Surrogate-model predictions

At the ML-predicted HSE06 level, the B_Ga-Ti_Ga complex in zinc-blende GaAs (remark: shallow levels aren't counted) shows a +1/0 level relative to the VBM of 0.61 eV.
According to ML-predicted r2SCAN, Fe substituting Ti and migrating via a Ti vacancy in charge state 0 in TiO2 (rutile) has a migration barrier of 1.97 eV.
According to ML-HSE06, the V_Si-Na_i pair in α-quartz SiO2 (remark: shallow levels aren't counted) has a -1/-2 level relative to the VBM of 4.41 eV.
According to ML-predicted HSE06, the nearest-neighbour configuration of a single O vacancy and the N_i defect in polar orthorhombic HfO2 (remark: shallow levels aren't counted) has a position of the +3/+1 level above the VBM of 1.88 eV.